Read every value below as a machine-learned estimate of what the stated method would give, not as a calculation or measurement. Some random noise has been added.

The dopant segregation energy (best interface site relative to the semiconductor interior, negative if the interface is preferred) for interstitial Na at the junction of Lu and Si(111) (remark: an idealized interface), according to ML-estimated r2SCAN, is -0.99 eV.
The ML-estimated r2SCAN prediction for the dopant segregation energy of the Na interstitial at the Si(111) face beneath a layer of PtGe (MnP type) (remark: an idealized interface) is about -1.5 eV.
Checked the ML-estimated r2SCAN segregation energy per dopant atom for substitutional Mg on the Si site at the interface of Sc on SiGe(001) (remark: an idealized interface) and got -1.7 eV.
System: B at a site normally held by Si at the buried interface of CoSi-covered SiGe(110) (remark: an idealized interface); functional: ML-estimated r2SCAN; interfacial dopant segregation energy: -0.5 eV.
ML-estimated r2SCAN puts the segregation energy (energy change on moving the dopant from inside the semiconductor to its most stable interface site) for the amorphous HfO2/Si(001) heterointerface hosting an interstitial Na atom (remark: an idealized interface; a learned potential made the glass) at -3.3 eV.
